| crystal | symmetry | system | method | ionization potential (IP) [eV] |
|---|---|---|---|---|
| BeGeAs2 | I-42d | (110) surface, from the bulk band edges | ML-HSE06 | 5.35 |
| Tl2BiP2S7(110) slab | C2/c | from the bulk band edges | ML-HSE06 | 6.24 |
| Rb2Na(SCN)3 | P21/c | (001) surface, from the bulk band edges | ML-HSE06 | 6.26 |
| PbS | Cmc21 | (100) surface, from the bulk band edges | ML-r2SCAN+rVV10 | 4.86 |
| Ba2Sc6O13(10-1) slab | C2/m | from the bulk band edges | ML-r2SCAN+U | 5.27 |
| BaAu3GaS4(001) slab | P4/nmm | from the bulk band edges | ML-HSE06 | 5.05 |
| Sn2O3 | Pca21 | (320) surface, from the bulk band edges | ML-r2SCAN | 5.60 |
| CaSiN2(110) slab | I-42d | from the bulk band edges | ML-r2SCAN | 4.59 |
| ZnTiO3(10-11) slab | R-3 | from the bulk band edges | ML-HSE06 | 8.30 |
| ZnBe4S5 | Cmc21 | (100) surface, from the bulk band edges | ML-r2SCAN+rVV10 | 6.53 |
| ScTaON2(110) slab | Fmmm | from the bulk band edges | ML-r2SCAN | 5.49 |
| BaGe2O4(100) slab | P-1 | from the bulk band edges | ML-r2SCAN | 5.33 |
| TlNaMoO4·2H2O(001) slab | P2_12_12_1 | from the bulk band edges | ML-HSE06 | 7.36 |
| RbI(111) slab | Cmcm | from the bulk band edges | ML-r2SCAN+rVV10 | 5.74 |
| SrV4P4Cl4O15(130) slab | Immm | from the bulk band edges | ML-HSE06 | 6.23 |
| KCuVOF5(010) slab | Cc | from the bulk band edges | ML-r2SCAN+U | 5.96 |
| Y4Sb2Te6Se2S(0001) slab | P-3m1 | from the bulk band edges | ML-HSE06 | 5.66 |
| CdAuS2 | P-1 | (2-11) surface, from the bulk band edges | ML-r2SCAN | 5.77 |
| RaZrO3(01-12) slab | R-3 | from the bulk band edges | ML-r2SCAN | 4.63 |
| MgCd2ZnSe4(102) slab | I-42m | from the bulk band edges | ML-HSE06 | 6.46 |
| Tl2SbAsH4Cl16(010) slab | P-1 | from the bulk band edges | ML-HSE06 | 8.03 |
| TlAlBr4(10-2) slab | P2_1/c | from the bulk band edges | ML-HSE06 | 7.63 |
| CdS(110) slab | F-43m | from the bulk band edges | ML-r2SCAN | 6.29 |
| Cs2CaCdAs2(001) slab | P-4m2 | from the bulk band edges | ML-r2SCAN+rVV10 | 1.78 |
| Ba2MgTi2O7 | P-421m | (001) surface, from the bulk band edges | ML-HSE06 | 4.19 |
| AgIn2AsTe2(116) slab | I-4m2 | from the bulk band edges | ML-HSE06 | 5.25 |
| YZn3As3(110) slab | Ama2 | from the bulk band edges | ML-HSE06 | 4.62 |
| C16H40CuN14(001) slab | I4/m | from the bulk band edges | ML-r2SCAN+rVV10 | 4.80 |
| Mn2SiO4 | Pnma | (100) surface, from the bulk band edges | ML-HSE06 | 5.36 |
| Na3Nb2O11(11-1) slab | C2/c | from the bulk band edges | ML-r2SCAN+rVV10 | 5.87 |
| Pt(NO3)2 | P21/c | (100) surface, from the bulk band edges | ML-HSE06 | 8.13 |
| CaCd2Se3(100) slab | Imm2 | from the bulk band edges | ML-HSE06 | 6.34 |